Surrogate-model predictions

Fm-3m YH2(110) on F-43m InP(110) by surrogate r2SCAN+rVV10 (remark: this method failed a lab check: work of separation) => work of separation 1.37 J/m2
Sb₂Te₃(0001) covered by YGe(001) by surrogate r2SCAN+rVV10 (remark: this method failed a lab check: work of separation) => work of separation 0.87 J/m2
IrSi(101) covered by LiTl(111) by surrogate r2SCAN+rVV10 => work of separation 1.93 J/m2
Y₆WO₁₂(101̄1) covered by Cu(111) by surrogate r2SCAN+rVV10 (remark: this method failed a lab check: work of separation) => work of separation 1.21 J/m2